A fitted model's guesses for materials that may not exist (not calculations).

Compound & Space group & System & Method & Remark & Result \\
\hline
Ra₆HfNb₄O₁₈ & No. 1 & Hf-on-Nb antisite (Hf_{Nb}) & ML-HSE06 & further charges may be stable & transition level above valence band (+1/0) 0.6 eV \\
NaLiSnS₂ & No. 36 & - & ML-TASK & - & predicted band gap 2.5 eV \\
Ho₂PdO₄(011) slab & No. 64 & - & an ML model of the study of adsorption in HSE06 (starting from r2SCAN's structures) & - & adsorption energy of OH by HSE06 0.4 eV \\
Cs3Na3Be3(BO3)4 & R3 & - & ML-HSE06 & - & predicted band gap 5.6 eV \\
C₁₄H₈Cl₅O₃PS & No. 2 & - & ML-r2SCAN+rVV10 & - & hole mass 9 m_e \\
Rb4AsP3H8O16 & P-1 & - & ML-r2SCANh & without LO-TO splitting & top optical phonon 3429 cm-1 \\
1L-α-In₂Se₃ (tetrahedral In down) supported on Pb(111) & - & - & ML-r2SCAN+rVV10 & - & unrelaxed work of separation 0.3 J/m² \\
Ga₂AsP/amorphous Ta₀.₇Si₀.₃O₂.₃₅ interface & - & - & ML-r2SCAN with hybrid band edges & a learned potential made the glass; this method failed a lab check & electron barrier 0.9 eV \\
LaMo16O44 & P1 & - & ML-r2SCAN+U & - & predicted band gap 0.9 eV \\
KMg2TcN4 & Pmn21 & - & ML-HSE06 & - & predicted band gap 3.1 eV \\
YSF & Cmcm & - & ML-vdW-DF-cx & - & predicted band gap 2.6 eV \\
Pt₃Au₇ & No. 229 & Au and Pt on each other's sites, charge: 0 & ML-r2SCAN & - & energy to exchange two nearby atoms 0.1 eV \\
1L-MoS₂/amorphous Hf₀.₁Si₀.₉O₂ interface & - & - & ML-r2SCAN with hybrid band edges & a learned potential made the glass; this method failed a lab check & electron barrier 3.1 eV \\
hexagonal MoC(101̄0)/orthorhombic Y₃TaO₇(110) & - & - & ML-r2SCAN+rVV10 with HSE06 band edges & this method failed a lab check & electron barrier 1.5 eV \\
Sc₂ZnAl & No. 123 & - & ML-r2SCAN & - & energy of formation -0.5 eV/atom \\
glassy IGTO (Sn:In:Ga = 75:15:10) & - & - & ML-r2SCAN+rVV10 & a learned potential made the glass & density 6.5 g/cm³ \\
Mg & Im-3m & neutral Mg vacancy, Mg-rich & ML-r2SCAN & - & defect formation energy 0.7 eV \\
Nb4Al2Si4Ru9O2 & P-4 & - & ML-r2SCAN & without LO-TO splitting & top optical phonon 510 cm-1 \\
Rh₂Sn/CdSe(101̄0) interface & - & - & ML-r2SCAN & - & interface energy 0.8 J/m² \\
Re₃Ta on top of amorphous ZrO₂ & - & - & ML-r2SCAN & a learned potential made the glass & unrelaxed work of separation 3.3 J/m² \\
α-chromium metal & - & dilute Sb solute & ML-r2SCAN & - & heat of solution from its element 1.2 eV \\
ordered Cs₀.₅Rb₀.₅K₂Bi & No. 187 & Rb-on-Bi antisite (Rb_{Bi}), under the most favorable growth conditions for the defect & ML-r2SCAN+rVV10 with HSE06 band edges & further charges may be stable & formation energy with Fermi level in mid gap 1.0 eV \\
amorphous Ge0.6Be0.4O1 on SiGe & - & - & ML-r2SCAN with hybrid band edges & a learned potential made the glass; this method failed a lab check & electron barrier 1.3 eV \\
MoAs₂Se₆ & No. 156 & - & ML-r2SCAN and r2SCAN+rVV10 & - & static permittivity 31 \\